ML estimates for possibly hypothetical materials:

Formula  Space group  Functional  Interband part of Im ε(ω) at a photon energy of 3 eV
YTl2  P63/mmc  ML-DFT (r2SCAN)  16
Fe2RhAl2  I4/mmm, #139  ML-DFT (r2SCAN)  14
CaGaAlP2  I-4m2  ML-DFT (r2SCAN)  13
Zn3Ga3Fe2Co7NiPt5  P-62m, #189  ML-DFT (r2SCAN)  13
Ti2AlVPt  P1, #1  ML-DFT (r2SCAN)  17
Au2Pd2Ag2ThAl  P-4m2  ML-DFT (r2SCAN)  10
BaNi6Al12  Immm, #71  ML-DFT (r2SCAN)  17
Ba3Eu3Pd16Au6  Immm, #71  ML-DFT (r2SCAN)  12